A fitted model's guesses for real and hypothetical materials (not simulated directly).

ML-r2SCAN shifted to the HSE06 gap gives Rb2NaLu2AlS6 [C2/m] an onset of direct absorption at 1 per μm of 4.05 eV.
ML-r2SCAN meta-GGA predicts that Ca3Ni7B2 [R-3m] has a permittivity at 633 nm (ε1) of -5.9.